Estimated by a model fitted to DFT

{"compound": "MgO", "space_group": "Fm-3m", "system": "1NN complex of substitutional Ga on the Mg site with the C-on-Mg substitution", "method": "surrogate HSE06", "stabilization energy of the pair in C_Mg(-2) + Ga_Mg(+1) → C_Mg–Ga_Mg(-1) [eV]": 2.08}
{"compound": "diamond cubic Si", "system": "Co_i interstitial next to a Na_i interstitial", "method": "ML-estimated HSE06", "binding energy of the pair in charge state +2 [eV]": -0.28}
{"compound": "monoclinic HfO2", "system": "Be_Hf-Nb_Hf pair", "method": "ML-estimated HSE06", "stabilization energy of the pair in Be_Hf(-2) + Nb_Hf(+1) → Be_Hf–Nb_Hf(-1) [eV]": 0.78}
{"compound": "anatase TiO2", "system": "substitutional Be on the Ti sublattice next to substitutional Ge on the Ti sublattice", "method": "surrogate HSE06", "binding energy when E_F lies at mid-gap [eV]": 0.13}
{"compound": "baddeleyite (ZrO2)", "system": "boron substituting for zirconium next to a strontium atom occupying a zirconium site", "method": "surrogate HSE06", "pair binding energy (B_Zr(-1) + Sr_Zr(-2) → B_Zr–Sr_Zr(-3)) [eV]": 0.55}
{"compound": "4H-SiC", "system": "nearest-neighbour pair of a single Na interstitial and substitutional O on the Si site", "method": "ML-estimated HSE06", "complex binding energy for total charge -1 [eV]": 2.58}
{"compound": "bulk 2H-MoS2", "system": "C_i-Cu_i pair", "method": "estimated HSE06", "binding energy (positive if they attract) (C_i(0) + Cu_i(+1) → C_i–Cu_i(+1)) [eV]": 0.79}
{"compound": "β-Ga2O3", "space_group": "C2/m", "system": "nearest-neighbour pair of the Cu interstitial and an empty O lattice site", "method": "ML-predicted HSE06", "complex binding energy with E_F at mid-gap [eV]": -0.21}
{"compound": "bixbyite Y2O3", "system": "V_Y-Be_i complex", "method": "ML-HSE06", "binding energy at E_F = mid-gap [eV]": 3.52}
{"compound": "beta-Si3N4", "system": "C_Si substitution next to gallium replacing a silicon atom", "method": "ML-HSE06", "binding energy of the pair in charge state -1 [eV]": 0.22}
{"compound": "hexagonal La2O3", "space_group": "P-3m1", "system": "Cl_O-Mn_i pair", "method": "estimated HSE06", "binding energy of the complex formed via Cl_O(+1) + Mn_i(-1) → Cl_O–Mn_i(0) [eV]": 0.44}
{"compound": "diamond", "system": "first-neighbour pair formed by substitutional Nb on the C site and O occupying one C site", "method": "ML-HSE06", "binding energy (positive if they attract) (Fermi level at mid-gap) [eV]": 3.96}
{"compound": "α-quartz SiO2", "space_group": "P3221", "system": "first-neighbour pair formed by B occupying one Si site and Ca at a site normally held by Si", "method": "ML-estimated HSE06", "energy lowering upon pairing, B_Si(-1) + Ca_Si(0) → B_Si–Ca_Si(-1) [eV]": 1.76}
{"compound": "c-BN", "system": "F at an interstitial site immediately neighbouring Se occupying one N site", "method": "ML-HSE06", "charge-neutral pair binding energy [eV]": 5.68}
{"compound": "zinc-blende GaAs", "system": "F on As's site next to Sn on Ga's site", "method": "ML-estimated HSE06", "binding energy (positive if they attract) (F_As(+2) + Sn_Ga(+1) → F_As–Sn_Ga(+3)) [eV]": -0.6}
{"compound": "wurtzite GaN", "space_group": "P63mc", "system": "C_Ga-Ga_i complex", "method": "ML-estimated HSE06", "binding energy (positive if they attract) (between neutral defects) [eV]": 4.29}